Calculated results with some random noise added

aluminum arsenide, diffusion of interstitial In, 3+ charge state by approximate HSE06 → 3D migration energy barrier E$_{m}$ 1.05 eV
gallium nitride, Fe-In pair (FeGa–InGa) by approximate HSE06 → binding energy for (Fe$_\text{Ga}$–In$_\text{Ga}$)$^{+1}$ formed from Fe$_\text{Ga}^{0}$ + In$_\text{Ga}^{0}$ + h⁺ (isolated defects minus complex) 0.36 eV
m-hafnium oxide, Lu-Ti pair (LuHf–TiHf) by approximate HSE06 → acceptor level (-1/0) below E$_{c}$ 4.72 eV
4H-silicon carbide, Al-O pair (Al$_\text{Si}$–O$_\text{i}$) by approximate HSE06 → binding energy for (Al$_\text{Si}$–O$_\text{i}$)$^{-3}$ formed from Al$_\text{Si}^{-1}$ + O$_\text{i}^{-2}$ (isolated defects minus complex) -0.89 eV
monoclinic zirconia, C-C pair (CO–CO) by approximate HSE06 (remark: a level of C_O–C_O may be missing) → double donor level (+1/+2) above E$_{v}$ 3.67 eV
GaAs (F-43m), Li migration by the interstitial mechanism, zinc-blende, charge +1 by approximate HSE06 → 3D migration energy barrier E$_{m}$ 0.77 eV
bixbyite indium oxide, indium–oxygen divacancy (VIn–VO) by approximate HSE06 → binding energy for neutral pair from neutral constituents (isolated defects minus complex) 2.89 eV
theta-alumina, Ga-H pair (Ga$_\text{Al}$–H$_\text{i}$) by approximate HSE06 → transition level (-1/+1) above E$_{v}$ 3.94 eV
rutile tin dioxide (P4$_{2}$/mnm, tetragonal), Sb-Sb pair (SbSn–SbSn) by approximate HSE06 → binding energy for E$_{F}$ at midgap (isolated defects minus complex) -0.49 eV
β-silicon nitride, Ti-H pair (Ti$_\text{Si}$–H$_\text{i}$) by approximate HSE06 (remark: some electrons of Ti_Si–H_i(-3) may be the host's own) → binding energy for (Ti$_\text{Si}$–H$_\text{i}$)$^{-3}$ formed from Ti$_\text{Si}^{-2}$ + H$_\text{i}^{-1}$ (isolated defects minus complex) -0.21 eV
wurtzite ZnO (P63mc), Ag on Zn's site next to Li on Zn's site by approximate HSE06 → double acceptor level (-2/-1) below E$_{c}$ 0.97 eV
silicon, diffusion of interstitial Ga, 1+ charge state by approximate r2SCAN → 3D migration energy barrier E$_{m}$ 1.55 eV
YAG (Ia$\bar{3}$d, cubic), vacancy-assisted diffusion of substitutional C on O sites, garnet, neutral charge state by approximate r2SCAN → 3D migration energy barrier E$_{m}$ 2.9 eV
zircon-type hafnium silicate, Al-vacancy pair (AlSi–VO) by approximate HSE06 → double donor level (+1/+2) above E$_{v}$ 0.73 eV
alpha-quartz SiO2 (P3221), Sn on Si's site next to a vacancy of O by approximate HSE06 → binding energy for (Sn$_\text{Si}$–V$_\text{O}$)$^{0}$ formed from Sn$_\text{Si}^{0}$ + V$_\text{O}^{0}$ (isolated defects minus complex) 2.58 eV
InGaAs2 (P-4m2), N migration by the vacancy mechanism, ordered zinc-blende, on As's site, paired with a vacancy of As, charge +1 by approximate HSE06 → migration energy barrier along the [1 0 0] direction 2.43 eV
cubic scandium oxide (Ia$\bar{3}$, cubic), Si-Si pair (SiSc–SiSc) by approximate HSE06 (remark: the host may rearrange around Si_Sc–Si_Sc(+4)) → transition level (+3/+4) above E$_{v}$ 0.62 eV
monoclinic gallium oxide, C-Fe pair (CO–FeGa) by approximate HSE06 → binding energy for E$_{F}$ at the CBM (isolated defects minus complex) -0.67 eV
HZO (Pc, monoclinic), vacancy-H pair (V$_\text{Zr}$–H$_\text{i}$), compositionally ordered alloy by approximate HSE06 (remark: v_Zr can rearrange into a lower defect) → binding energy for (V$_\text{Zr}$–H$_\text{i}$)$^{-1}$ formed from V$_\text{Zr}^{-2}$ + H$_\text{i}^{+1}$ (isolated defects minus complex) 1.62 eV
cadmium telluride, diffusion of interstitial Cr, 1+ charge state, unpaired electrons: 5 by approximate r2SCAN (remark: The lowest form's or the saddle's largest moves, in the smaller cell and then in HSE06, add up to over 0.8 Å, so HSE06's value is less sure) → 3D migration energy barrier E$_{m}$ 0.08 eV
2H-molybdenum disulfide, N-Re pair (NS–ReMo) by approximate HSE06 (remark: the donor level of Re_Mo is probably too deep) → binding energy for (N$_\text{S}$–Re$_\text{Mo}$)$^{0}$ formed from N$_\text{S}^{-1}$ + Re$_\text{Mo}^{+1}$ (isolated defects minus complex) 0.34 eV
rhombohedral lanthanum aluminate (R$\bar{3}$c, rhombohedral), Mg-H pair (Mg$_\text{Al}$–H$_\text{i}$) by approximate HSE06 → binding energy for (Mg$_\text{Al}$–H$_\text{i}$)$^{+1}$ formed from Mg$_\text{Al}^{0}$ + H$_\text{i}^{+1}$ (isolated defects minus complex) 0.33 eV